* zircon-type gadolinium arsenate(100): ML-r2SCAN meta-GGA ionization energy 7.70 eV
* Na2MgAlSn4 (P21), (20-1) surface: ML-r2SCAN+rVV10 ionization energy 3.75 eV
* InCeTaO₆(112̄2) (#149): ML-r2SCAN meta-GGA ionization energy 6.99 eV
* InGaO₃(100) (#15): ML-r2SCAN+rVV10 ionization energy 7.18 eV
* ordered MgTe₀.₂₅Se₀.₂₅S₀.₅(102) (#121): ML-r2SCAN+rVV10 ionization energy 6.12 eV
* perovskite SmGaO₃(100): ML-r2SCAN+U (remark: 4f levels left out) ionization energy 6.52 eV
* TbInS₃(100) (#62): ML-r2SCAN+rVV10 (remark: 4f levels left out) ionization energy 6.30 eV
* Ca₃Y₂In₂O₉(011̄2) (#155): ML-r2SCAN meta-GGA ionization energy 4.90 eV
* Be₃Ge₂B₈O₈(021) (#6): ML-r2SCAN+rVV10 ionization energy 5.01 eV
* zirconium germanate(111̄) (#13): ML-r2SCAN meta-GGA ionization energy 7.57 eV
* MgZnBi5O12 (Pnn2), (101) surface: ML-r2SCAN meta-GGA ionization energy 5.68 eV
* Th3P4-type Th₃Sb₄(310): ML-r2SCAN meta-GGA ionization energy 4.23 eV